Learned estimates of DFT results for known or invented materials (not calculations)

[ML-r²SCAN] BaYCuNi (Pmmn, #59): energy of the lowest plasmon mode = 9 eV
[ML-r2SCAN+rVV10] Sr2CaHf3Sb4 (Pmm2, #25): energy of the lowest plasmon mode = 14 eV
[ML-r²SCAN] Ca2Sc2FeCu2Sn6 (Imm2, #44): energy of the lowest plasmon mode = 14 eV
[ML-r²SCAN] Ba2Au3CuAl4 (P-3m1, #164): energy of the lowest plasmon mode = 10 eV
[ML-r²SCAN] HfV5In12Au14 (P63mc): energy of the lowest plasmon mode = 12 eV
[ML-r²SCAN] Mn4Au5Al (P4/mmm, #123): energy of the lowest plasmon mode = 12 eV
[ML-r²SCAN] CaIn9Ga4Ag4Pd3 (R-3m, #166): energy of the lowest plasmon mode = 12 eV
[ML-r²SCAN] Ba16SrMg7Pd40 (I4/mmm, #139): energy of the lowest plasmon mode = 8 eV